Learned estimates of DFT results for real and hypothetical materials (not first-principles results):

| Compound | Symmetry | Method | Remark | Result |
|---|---|---|---|---|
| Fe6Ge2Si(131) surface | Amm2 | ML-DFT-r2SCAN | - | specific surface energy 1.51 J m-2 |
| HfC(100) [Fm-3m] on a CeO2(111) [Fm-3m] substrate | - | ML-r2SCAN+rVV10 with HSE06 band edges | this method failed a lab check | electron injection barrier 0.81 eV |
| ThAuGa | P-62m | ML-DFT-r2SCAN | - | room-temperature resistivity 56 micro-ohm cm |
| Hf3Zr2Ni18Au(0001) surface | P-6m2 | ML-DFT-r2SCAN | - | specific surface energy 2.05 J m-2 |